{"formula": "Ti4Ni8Zn3Pt", "sg": "Pm-3m, #221", "xc": "ML-DFT-r2SCAN", "ΔE_f [eV per atom]": -0.44}
{"formula": "ScMg3Y4Si16", "sg": "F222, #22", "xc": "ML-DFT-r2SCAN", "ΔE_f [eV per atom]": -0.32}
{"formula": "InW3O9", "sg": "P-3m1, #164", "xc": "ML-DFT-r2SCAN", "ΔE_f [eV per atom]": -2.12}
{"formula": "YbMg3", "sg": "Cmcm, #63", "xc": "ML-DFT-r2SCAN", "ΔE_f [eV per atom]": -0.07}
{"formula": "Sc3RuAu2", "sg": "P4/mmm, #123", "xc": "ML-DFT-r2SCAN", "ΔE_f [eV per atom]": -0.82}
{"formula": "Sm2Ni3Si5", "sg": "P-1, #2", "xc": "ML-DFT-r2SCAN", "ΔE_f [eV per atom]": -0.77}
{"formula": "Pr8Ti4Cd2Se7", "sg": "P-1, #2", "xc": "ML-DFT-r2SCAN", "ΔE_f [eV per atom]": -1.34}
{"formula": "Y4CSeS2", "sg": "P2/m, #10", "xc": "ML-DFT-r2SCAN", "ΔE_f [eV per atom]": -1.86}
{"formula": "MgSn4Ga", "sg": "Cmmm, #65", "xc": "ML-DFT-r2SCAN", "ΔE_f [eV per atom]": 0.11}
{"formula": "La3Gd2Sn3O12", "sg": "P21", "xc": "ML-DFT-r2SCAN", "ΔE_f [eV per atom]": -2.94}
{"formula": "Na4Mg2CrSiO8", "sg": "P1, #1", "xc": "ML-r2SCAN+U+rVV10", "ΔE_f [eV per atom]": -2.46}
{"formula": "BiAg2Zn2(AsO4)3", "sg": "I41/acd", "xc": "ML-DFT-r2SCAN", "ΔE_f [eV per atom]": -1.27}
{"formula": "CaSc5Ag6", "sg": "P6222", "xc": "ML-DFT-r2SCAN", "ΔE_f [eV per atom]": -0.22}
{"formula": "Ca2CuIrF8", "sg": "C2/m, #12", "xc": "ML-DFT-HSE06", "ΔE_f [eV per atom]": -2.74}
{"formula": "As2PdRuO8", "sg": "P2/m", "xc": "ML-DFT-r2SCAN", "ΔE_f [eV per atom]": -1.03}
{"formula": "Tb2O3", "sg": "P2, #3", "xc": "ML-DFT-r2SCAN", "ΔE_f [eV per atom]": -3.83}
{"formula": "CsKNaBi", "sg": "P-3m1, #164", "xc": "ML-r2SCAN+rVV10", "ΔE_f [eV per atom]": -0.51}
{"formula": "LaLuGe", "sg": "I4/mmm", "xc": "ML-DFT-r2SCAN", "ΔE_f [eV per atom]": -0.77}
{"formula": "Y5Ge3", "sg": "I4/mcm", "xc": "ML-DFT-PBEsol", "ΔE_f [eV per atom]": -0.82}
{"formula": "ordered ZnSb0.25P0.75Pt", "sg": "P-1, #2", "xc": "ML-DFT-r2SCAN", "ΔE_f [eV per atom]": -0.43}
{"formula": "Hf2Nb4C3In3", "sg": "C2/c, #15", "xc": "ML-DFT-r2SCAN", "ΔE_f [eV per atom]": -0.62}
{"formula": "SnMoSe5", "sg": "P3m1, #156", "xc": "ML-r2SCAN+rVV10", "ΔE_f [eV per atom]": -0.41}
{"formula": "Gd2MgTiO6", "sg": "P21/c, #14", "xc": "ML-DFT-r2SCAN", "ΔE_f [eV per atom]": -3.55}
{"formula": "InSi3N5", "sg": "Pca21, #29", "xc": "ML-DFT-r2SCAN", "ΔE_f [eV per atom]": -0.95}